Surrogate-model predictions

Calculations on a Fm3̄m YB₁₂(100)/P6̄2m TaN(101̄1) stack with ML-r²SCAN+rVV10 yield an ideal work of separation of 3.31 J/m2.
Calculations on I4/mmm TiH2(101) on Pm-3m YbIn(111) with ML-r²SCAN+rVV10 yield an ideal work of separation of 1.73 J/m2.
Calculations on C2/c Pd5B2(100) on P63/mmc CuAlO2(11-20) with ML-r²SCAN+rVV10 (remark: this method failed a lab check: work of separation) yield an ideal work of separation of 1.58 J/m2.
With ML-r²SCAN+rVV10, we obtain for a Fdd2 Y₃Ge₅(011)/Pnnm RuAs₂(010) stack (remark: this method failed a lab check: work of separation) an ideal work of separation of 1.87 J/m2.
Calculations on a Pnnm RuSb₂(110)/P4̄m2 AlGaAs₂(100) [zincblende (110)] stack with ML-r²SCAN+rVV10 yield an ideal work of separation of 0.86 J/m2.
Calculations on a C2/c Pd₅B₂(201)/Pm3̄m FeNi₃(111) stack with ML-r²SCAN+rVV10 yield an ideal work of separation of 3.63 J/m2.
Calculations on a P6̄m2 TaN(101̄0)/Pnnm CuSe₂(010) stack with ML-r²SCAN+rVV10 yield an ideal work of separation of 0.4 J/m2.
With ML-r²SCAN+rVV10, we obtain for a Fm3̄m Ni(100)/Pm3̄m NbIr₃(100) stack an ideal work of separation of 5.35 J/m2.
Calculations on a Fm3̄m ThN(111)/F4̄3m SiC(111)B stack with ML-r²SCAN+rVV10 (remark: this method failed a lab check: work of separation) yield an ideal work of separation of 4.23 J/m2.
With ML-r²SCAN+rVV10, we obtain for Fm-3m PbS(110) on Pmc21 AlInN2(100) [wurtzite (11-20)] an ideal work of separation of 0.91 J/m2.
Calculations on a P6/mmm TiB₂(0001)/Cmcm ZrSi(111) stack with ML-r²SCAN+rVV10 yield an ideal work of separation of 4.16 J/m2.
With ML-r²SCAN+rVV10, we obtain for I4/mcm W2B(101) on P63/mmc Nd(0001) an ideal work of separation of 3.42 J/m2.
With ML-r²SCAN+rVV10, we obtain for a Pm3̄m Ti₃InN(110)/Fm3̄m Pt(111) stack an ideal work of separation of 5.7 J/m2.
Calculations on Fm-3m ThN(100) on Fm-3m TiN(100) with ML-r²SCAN+rVV10 yield an ideal work of separation of 1.49 J/m2.
Calculations on a R3̄m PdCoO₂(0001)/Pm3̄m HoTl(110) stack with ML-r²SCAN+rVV10 yield an ideal work of separation of 4.71 J/m2.
Calculations on a P4₂/mnm MnO₂(100)/Fm3̄m LiI(100) stack with ML-r²SCAN+rVV10 yield an ideal work of separation of 0.62 J/m2.
With ML-r²SCAN+rVV10, we obtain for a Pm3̄m MgPd(110)/Pm3̄m PdCu₃(100) stack an ideal work of separation of 2.86 J/m2.
With ML-r²SCAN+rVV10, we obtain for a Fm3̄m PbTe(110)/Pmn2₁ Ag₃PS₄(100) stack an ideal work of separation of 0.6 J/m2.
With ML-r²SCAN+rVV10, we obtain for P4/nmm SnO(001) on R-3m Ca2PI(10-14) an ideal work of separation of 0.31 J/m2.
Calculations on a P6₃/mmc Ti(101̄0)/P6₃/mmc Hf(0001) stack with ML-r²SCAN+rVV10 yield an ideal work of separation of 4.06 J/m2.
With ML-r²SCAN+rVV10, we obtain for a P3̄m1 Sc₂C(011̄1)/Pnnm CaBr₂(010) stack (remark: this method failed a lab check: work of separation) an ideal work of separation of 0.53 J/m2.
Calculations on a Fm3̄m ZrN(100)/R3̄m MgCN₂(011̄2) stack with ML-r²SCAN+rVV10 (remark: this method failed a lab check: work of separation) yield an ideal work of separation of 1.44 J/m2.
With ML-r²SCAN+rVV10, we obtain for a P2/c GdTaO₄(001)/Pnma SrH₂(100) stack an ideal work of separation of 1.4 J/m2.
Calculations on a P4/nmm Ta₂Se(001)/I4₁md TaP(001) stack with ML-r²SCAN+rVV10 yield an ideal work of separation of 2.64 J/m2.